Estimates, from a fitted model

Columns: ML-estimated second-order elastic constant C44 [gigapascals]; ML-estimated total thermal conductivity [W/(m K)]; ML-estimated melting temperature [kelvin]
Ti3Si (space group Pm-3n) | 65 13.5 1993
Gd0.13Hf0.87S1.909 | 19.1 2.60 1762
Zn0.4Mg0.6O | 96 6.8 2150
CeRh2.88Cu0.12 | 59 24.7 1677
ZnPr2O4 | 50 2.78 1852
Rb2AgSbBr6 | 7.7 0.407 749
F9Mn3TlZn | 31.8 1.60 1124
Ga7I3 | 16.3 1.72 611
MnZn2Si | 73 14.5 1079
Nb0.64Mo0.36 | 40.7 87 2522
Ca2Cd6Cu2Sn5 | 24.1 30.3 818
ScCrCl6 | 10.4 1.74 849
Ti2Al3AgW4 | 100 18.3 1979
KTlO2 | 31.4 3.19 1383
Ti3P4 | 71 7.6 1725
Ca3Si3Bi2O12 | 45.2 2.14 1598
I0.96F0.04 | 7.2 0.61 360
LiC3 | 17.0 23.9 1211
PAg | 21.6 1.42 983
NbVO | 101 30.8 2094
Mo3Sb4.94Te2.06 | 75 4.23 1459
Ge7W3 | 145 17.7 1741
LiAu | 37.9 90 1096
RuC | 146 73 2108
LiCr2H3O8 | 13.2 2.27 601
Y2Sn2S7 | 36.0 1.07 1340
YNi2B2S | 78 17.9 1773
Na2SnF6 | 20.4 3.46 980
YN12 | 9.1 2.82 479
KRbBr2 | 4.41 2.06 922
Tl3Co3TeCl13 | 6.7 0.59 606
Rb2ErOF3 | 16.2 1.19 1366